Surrogate-model predictions

## cubic LuS (100)/rhombohedral MgCN2 (01-12)
ML-estimated r²SCAN+rVV10 results
remark: this method failed a lab check: work of separation
work of separation: 0.7 J/m²

## Fm-3m LaSb(100) on Fm-3m Na2Se(110)
ML-estimated r²SCAN+rVV10 results
remark: this method failed a lab check: work of separation
work of separation: 0.8 J/m²

## tetragonal Ta3B2 (111)/cubic HoTl (111)
ML-estimated r²SCAN+rVV10 results
work of separation: 3.3 J/m²

## trigonal CaMg2N2 (0001)/orthorhombic Li2PdO2 (001)
ML-estimated r²SCAN+rVV10 results
work of separation: 0.9 J/m²

## hexagonal PtSb (10-10)/orthorhombic ZrGeTe4 (010)
ML-estimated r²SCAN+rVV10 results
remark: this method failed a lab check: work of separation
work of separation: 0.5 J/m²

## tetragonal ZrSiS (001)/cubic Co2MnSi (211)
ML-estimated r²SCAN+rVV10 results
work of separation: 1.5 J/m²

## cubic FeRh (100)/cubic ScSe (100)
ML-estimated r²SCAN+rVV10 results
work of separation: 1.8 J/m²

## tetragonal V8N (100)/cubic SrSe (100)
ML-estimated r²SCAN+rVV10 results
remark: this method failed a lab check: work of separation
work of separation: 1.5 J/m²

## Pbcn FeAl3Si2(110) on R-3c Al2O3(0001)
ML-estimated r²SCAN+rVV10 results
remark: this method failed a lab check: work of separation
work of separation: 1.8 J/m²

## L12 NbIr3 (100)/cubic ScPt (110)
ML-estimated r²SCAN+rVV10 results
work of separation: 4.2 J/m²

## Zr (0001) deposited on NaTaO3 (010)
ML-estimated r²SCAN+rVV10 results
remark: this method failed a lab check: a work of adhesion's change between two substrates
work of separation: 1.4 J/m²

## cubic MgPd (110)/NiAs-type RhTe (10-10)
ML-estimated r²SCAN+rVV10 results
work of separation: 1.4 J/m²

## cubic Ti2C (100)/orthorhombic NiSi (111)
ML-estimated r²SCAN+rVV10 results
work of separation: 3.6 J/m²

## cubic PdCu3 (110)/cubic Ir (111)
ML-estimated r²SCAN+rVV10 results
work of separation: 3.8 J/m²

## tetragonal Sn (110)/tetragonal Ag2BaGeS4 (110)
ML-estimated r²SCAN+rVV10 results
remark: this method failed a lab check: work of separation
work of separation: 1.1 J/m²

## F-43m ScNiBi(110) on Pnma GdScO3(100)
ML-estimated r²SCAN+rVV10 results
work of separation: 1.3 J/m²

## tetragonal Mn2Au (001)/orthorhombic CrSBr (001)
ML-estimated r²SCAN+rVV10 results
remark: this method failed a lab check: work of separation
work of separation: 0.6 J/m²

## orthorhombic AuSn4 (010)/anti-Ruddlesden–Popper Ca4Bi2O (001)
ML-estimated r²SCAN+rVV10 results
remark: this method failed a lab check: work of separation
work of separation: 0.8 J/m²

## orthorhombic LaInO3 (001)/cubic BeS (110)
ML-estimated r²SCAN+rVV10 results
work of separation: 2.1 J/m²

## Zn (0001) deposited on C54-structured TiSi2 (001)
ML-estimated r²SCAN+rVV10 results
remark: this method has passed no lab check, and failed one on pairs that react
work of separation: 1.9 J/m²

## hexagonal TiB2 (10-11)/cubic InAs (111)A
ML-estimated r²SCAN+rVV10 results
remark: this method failed a lab check: work of separation
work of separation: 1.5 J/m²

## orthorhombic HfSi (110)/monoclinic La2Si2O7 (011)
ML-estimated r²SCAN+rVV10 results
remark: this method failed a lab check: work of separation
work of separation: 1.2 J/m²

## TiSi2 (111) (Fddd)/fcc Pb (100)
ML-estimated r²SCAN+rVV10 results
work of separation: 1.1 J/m²

## rhombohedral Ni3C (10-14)/monoclinic MgV2O6 (10-1)
ML-estimated r²SCAN+rVV10 results
remark: this method failed a lab check: work of separation
work of separation: 1.7 J/m²